Estimates for ideal, clean interfaces

When I4/mmm Pt2Si(101) deposited on P4_2/mnm TaO2(100) is calculated with ML-predicted r2SCAN+rVV10, the interface separation energy is 1 J/m2.
When Cmcm CaAg(111) deposited on R3m NiS(11-20) is calculated with ML-predicted r2SCAN+rVV10, the interface separation energy is 2.15 J/m2.
When Ibam Ba2ZnSb2(010) deposited on R-3m Cs2O(0001) is calculated with ML-predicted r2SCAN+rVV10, the interface separation energy is 0.22 J/m2.
When I4/mmm Ba2ZrO4(001) on R-3m Sr2NI(0001) is calculated with ML-predicted r2SCAN+rVV10, the interface separation energy is 0.21 J/m2.
We ran ML-predicted r2SCAN+rVV10 on Imm2 Cu2GeTe3(121) deposited on Fd-3m ZrMo2(111) and found that its interface separation energy is 3.31 J/m2.
When P6_3/mmc Ru(0001) deposited on Pm-3m Ca3PN(110) is calculated with ML-predicted r2SCAN+rVV10 (remark: this method failed a lab check: work of separation), the interface separation energy is 1.31 J/m2.
We ran ML-predicted r2SCAN+rVV10 on C2/c Pd5B2(100) deposited on C2/m Ni3Sn4(100) and found that its interface separation energy is 3.52 J/m2.
We ran ML-predicted r2SCAN+rVV10 on Pm-3m ThTe(110) deposited on P4_2/mnm MnF2(100) (remark: this method failed a lab check: work of separation) and found that its interface separation energy is 1.37 J/m2.
We ran ML-predicted r2SCAN+rVV10 on Pm-3m YPt3(100) deposited on Fm-3m Ba2MgWO6(100) (remark: this method failed a lab check: work of separation) and found that its interface separation energy is 2.61 J/m2.
When I4/mmm TaNi2(001) deposited on Fm-3m ThGe(100) is calculated with ML-predicted r2SCAN+rVV10, the interface separation energy is 3.53 J/m2.
We ran ML-predicted r2SCAN+rVV10 on Fm-3m Pt(111) deposited on P6_3/mmc Re(10-11) and found that its interface separation energy is 6.19 J/m2.
We ran ML-predicted r2SCAN+rVV10 on a film of Au(001) on SiC(10−10) (4H type) (remark: this method failed its lab check) and found that its work of interfacial separation per unit area is 2.62 J/m2.
We ran ML-predicted r2SCAN+rVV10 on P-42_1m BaTe3(101) deposited on R-3m SmSI(0001) and found that its interface separation energy is 0.26 J/m2.
When Pnma Pt2Ge3(100) on Pm-3m LaPd3(100) is calculated with ML-predicted r2SCAN+rVV10, the interface separation energy is 3.4 J/m2.
We ran ML-predicted r2SCAN+rVV10 on Fm-3m LaN(100) deposited on R3m MoS2(0001) and found that its interface separation energy is 0.67 J/m2.
When I4/mmm Ca4P2O(001) on Pmn21 Cu2ZnSiS4(110) is calculated with ML-predicted r2SCAN+rVV10, the interface separation energy is 0.79 J/m2.